Estimates, from a fitted model

compound | ML-estimated mean atomic volume [Å³]
Sr2Zn3Br2O4: 18.89
Rb3LiNb2Se12: 28.9
LiMnH2OF4: 9.85
Ge2PH5C6SO7 (P-1, No. 2): 12.39
Ca2CrCoO5: 11.79
Ag6SeS6: 20.9
GdO6 (Pm-3m, No. 221): 14.53
Li2MgF4: 10.03
LaSi2Ag: 20.5
ScGaO3 (Pnma, No. 62): 10.22
Ce2H7B5S4O14: 11.40
TeNiSn: 20.9
CuGaO1.54Se0.46: 13.17
K5Rb4Cl9 (Pc, No. 7): 33.4
AuHg: 19.27
Na3InO4F3: 12.91
Ca6Dy2Te3O18: 12.85
LiSr2O (Cmme, No. 67): 32.0
CeAg8S6: 20.3
RbI3: 45.6
GdMn2HS3O11: 12.58
CsB3Cl: 19.02
LuTaS4: 21.9
Ba3GaSe4Br: 30.9